Surrogate-model predictions

At the surrogate r2SCAN level, the P_O–V_O complex carrying total charge +3 in SiO2 (α-quartz) shows an activation energy for migration of 3.49 eV.
According to estimated r2SCAN, the +1 state of As interstitial in HfO2 [Pca21] (polar orthorhombic) has a migration enthalpy of 1.28 eV.
According to ML-estimated HSE06, the Re_C-V_C pair in the -2 charge state in C (diamond-cubic) has a hopping barrier for long-range diffusion of 7.2 eV.
According to ML-estimated r2SCAN, interstitial Mn atoms, q = 0 in ZrO2 (monoclinic) has a long-range migration barrier of 2.52 eV.
According to surrogate r2SCAN, Bi atom at an interstitial site [+1] in SiC [P63mc] (4H) has a migration enthalpy of 2.52 eV.
At the ML-estimated r2SCAN level, Al atom at an interstitial site in charge state +1 in ZrSiO4 [I41/amd] (zircon-type) shows a long-range migration barrier of 0.54 eV.
According to ML-predicted HSE06, Pt on interstitial sites in the 0 charge state in orthorhombic YF3 has a migration energy of 1.16 eV.